# Approximate values from a learned model for real and hypothetical materials

monoclinic C4H6O6Zn(12-1) surface [P2_1/c, no. 14], from the bulk band edges
functional: ML-HSE06
ionization potential: 7.48 eV

monoclinic Y6AsCa5 [C2/m, no. 12]
functional: ML-r2SCAN
incompressibility: 31.0 GPa

monoclinic CaV2O6 (calcium vanadium oxide) [C2/m, no. 12], point defect Pr(Ca)
functional: ML-HSE06
remark: further charges may be stable; 4f levels left out
donor level (0/+1) above E_v: 3.46 eV

Al0.125Ga0.875N/In0.25Al0.5625Ga0.1875N on GaN(0001)
functional: ML-HSE06 + SOC
remark: this method failed a lab check
CBO (second layer relative to the first layer): -0.23 eV

BaGa2TeO6 [C2/c]
functional: ML-r2SCAN
static dielectric constant: 11.5

monolayer MoS2 in contact with TiC(100)
functional: ML-r2SCAN+rVV10 with HSE06 band edges
remark: this method failed a lab check
Φ_Bn: 0.49 eV

Ba2ZnUO6 [Fm-3m]
functional: ML-r2SCAN
r2SCAN electronic dielectric constant: 4.54

tetragonal Sc3Ga2Co2Pd3Ru2 [P4, no. 75]
functional: ML-r2SCAN
formation energy per atom: -0.60 eV atom⁻¹